Q: What does ML-r2SCAN give for the (011) surface of OsNi2 (space group Immm)?
A: The surface energy is 2.74 J/m2.